Machine-learning estimates for known or invented materials:

the cubic HfRu(100)/cubic ZnS(100) contact was studied in ML-r2SCAN+rVV10 with HSE06 band edges (remark: this method failed a lab check), where its electron barrier equals 1.48 eV. Within ML-r²SCAN, Sc<sub>2</sub>SnS<sub>5</sub> in Imm2, No. 44 is found to have a static dielectric constant of 13.7.